Q: What does ML-optB86b-vdW give for BiNiO2 in P21/m?
A: The predicted band gap Eg is 0.00 eV.

Task: estimate the ML-r2SCAN+rVV10 with HSE06 band edges result for GaS monolayer in contact with ZrC(100) (remark: this method failed a lab check).
Answer: Schottky barrier to the conduction band 0.35 eV

Q: What does ML-r2SCAN with HSE06's shift give for a-(Al2O3)0.481(TiO2)0.385(TeO2)0.133 (remark: a learned potential made the glass; this method failed a lab check)?
A: The predicted optical gap E_opt from Tauc extrapolation is 4.17 eV.

Q: What does ML-r2SCAN give for La2Ag3Zn2 in C2/m?
A: The K0 is 65 GPa.

Task: estimate the ML-r2SCAN, averaged at 300 K, over all directions result for MgZrO3 in Cmcm.
Answer: avg. mh* 1.43 mₑ

Q: What does ML-r2SCAN+rVV10 give for the ZrGeO4(001)/CaZn2P2(0001) interface (remark: this method failed a lab check)?
A: The work of separation (WoS) is 0.62 J/m^2.

Q: What does ML-r2SCAN give for a neutral C vacancy in C6H4Cl2N2O2 in P21/c (C-rich)?
A: The formation energy E_f is 0.66 eV.

Q: What does ML-r2SCAN give for Sr18Al3Ga4Fe2 in Imm2?
A: The K0 is 21.8 GPa.

Task: estimate the ML-r2SCAN+U result for CoRe2O8·4H2O in P-1.
Answer: heat of formation -1.34 eV/atom

Task: estimate the ML-r2SCAN result for CsSb2Se4 in P-1.
Answer: shear modulus G 8.8 GPa

Q: What does ML-r2SCAN+rVV10 give for a-Hf0.53Y0.47O1.64N0.09 (remark: a learned potential made the glass)?
A: The mass density ρm is 7.51 g/cm^3.

Task: estimate the ML-r2SCAN result for TiAl2Si2Pt7 in Cm.
Answer: plasma energy 3.47 eV

Task: estimate the ML-r2SCAN result for CaLaScO4 in Cmc21.
Answer: effective mass (holes) 2.62 mₑ

Q: What does ML-r2SCAN with HSE06 band edges give for a native Ba interstitial in CaBa2O4 in I41/a (remark: further charges may be stable)?
A: The charge-state transition level (0/+) referenced to the VBM is 3.27 eV.

Task: estimate the ML-r2SCAN+rVV10 with HSE06 band edges result for Sn(100) on ZrO2(−111) (baddeleyite structure).
Answer: Schottky barrier to the conduction band 1.33 eV

Q: What does ML-r2SCAN give for the (3 1 2) surface of ZrMg9 in P4/m?
A: The workfunction is 3.68 eV.

Q: What does ML-r2SCAN+rVV10 give for Pnma CaH2(011) on Fm-3m YSe(100), fit 2 (remark: this method failed a lab check)?
A: The work of separation (WoS) is 0.94 J/m^2.

Task: estimate the ML-r2SCAN+rVV10 result for Y3HfI3 in P21/m.
Answer: heat of formation -0.96 eV/atom

Q: What does ML-r2SCAN+rVV10 with HSE06 band edges give for HfS2 monolayer in contact with CoSi2(110) (remark: this method failed a lab check)?
A: The Schottky barrier to the conduction band is 0.35 eV.

Task: estimate the ML-r2SCAN result for a neutral vacant Cu site in CuAlSeS in I212121 (Cu-rich chemical potentials).
Answer: formation energy E_f 0.37 eV

Task: estimate the ML-r2SCAN with HSE06 band edges result for a HfGa2/ZnO(10-10) Schottky junction (remark: this method failed a lab check).
Answer: Schottky barrier to the conduction band -0.42 eV

Q: What does ML-r2SCAN give for a-(La2O3)0.504(TiO2)0.286(SrO)0.211 (remark: a learned potential made the glass)?
A: The static relative permittivity εr is 23.2.

Task: estimate the ML-r2SCAN+rVV10 result for K2PuBr6 in C2/m.
Answer: CBM effective mass 14.7 mₑ

Q: What does ML-r2SCAN give for Mn2Ir4GeSb3 in P-4m2?
A: The shear modulus G is 48.1 GPa.